Surrogate-model predictions (not first-principles results)

ML-r2SCAN+rVV10 run on BaSrSiPt3W (R3m, no. 160) finished: figure of merit ρλ along the optimal transport axis = 15.0 ×10⁻¹⁶ Ω m²
ML-DFT-r2SCAN run on Sn3Zn2Be3 (Cmcm, no. 63) finished: figure of merit ρ0λ = 18.8 ×10⁻¹⁶ Ω m²
ML-DFT-r2SCAN run on Ni8Rh (I4/mmm, no. 139) finished: energy of the lowest non-ferromagnetic order relative to the ferromagnetic state = 59 meV per magnetic atom
ML-r2SCAN+rVV10 run on IrV2O7 (C2/c) finished: cohesive energy (E_coh) = 5.71 eV atom⁻¹
ML-DFT-r2SCAN run on Pt5Cu5Zn4Pr4 (R-3m, no. 166) finished: cohesive energy (E_coh) = 4.52 eV atom⁻¹
ML-DFT-HSE06 run on Ba2PoF8 (Imm2, no. 44) finished: estimated minimum direct band gap = 6.29 eV
ML-r2SCAN+rVV10 run on HfP2O6F2 (P-3m1, no. 164) finished: me* along c = 4.6 m0
ML-r2SCAN+rVV10 run on Bi2LiNaSe4 (P2/m, no. 10) finished: VB1–VB2 splitting = 0.434 eV
ML-r2SCAN+rVV10 and r2SCAN run on Mo24Mg4CaSr3S32 (P2_1/c, no. 14) finished: electron-polaron mass m_pol = 2.13 m0
ML-r2SCAN+rVV10 run on SrBi4Te7 (I4/m, no. 87) finished: Debye temp. (from avg. phonon frequency) = 157 K
ML-DFT-r2SCAN run on HgLuO2 (R-3m, no. 166) finished: polaron binding energy for electrons = 70 meV
ML-DFT-r2SCAN run on NbCs2Te3O12 (R-3m, no. 166) finished: ρ_calc = 5.50 g/cm³
ML-DFT-r2SCAN run on PdNiTh4 (P4/mmm, no. 123) finished: optical reflectivity R at 550 nm = 69.8 %
ML-DFT-r2SCAN run on La2YRh (Pnma) finished: lowest bulk plasmon energy = 11.0 eV
ML-r2SCAN+rVV10 run on Sc6CBi2N (Fm-3m, no. 225) finished: figure of merit ρ0λ = 15.2 ×10⁻¹⁶ Ω m²
ML-DFT-r2SCAN run on ZnPt2PdMg2Sc2 (P-4m2, no. 115) finished: second-order elastic constant C66 = 22.4 GPa